Estimates, from a fitted model

Columns: ML-estimated Young's modulus [GPa]; ML-estimated thermal conductivity [W/mK]; ML-estimated enthalpy of formation [eV/atom]; ML-estimated characteristic Debye temperature [K]; ML-estimated linear thermal expansivity [×10⁻⁶ K⁻¹]
SrCo$_{0.43}$Ni$_{1.57}$As$_2$ | 80 15 -0.68 240 16.2
Ca2ZnO3 | 160 3.9 -2.78 520 12.6
MgHf$_2$ | 110 20 -0.03 260 10.0
Y$_2$SrAl$_2$O$_7$ | 260 4.0 -3.65 660 9.0
Si$_{0.9}$Y$_{0.1}$O$_{1.971}$ | 110 4.3 -3.21 610 6.9
titanium orthosilicate | 240 6.1 -3.20 730 4.9
As$_3$Bi$_2$Nd$_3$O$_{20}$Ta$_2$ | 130 1.6 -2.51 350 7.4
SmFe1.8Ga10.2 | 130 10 -0.29 330 15.2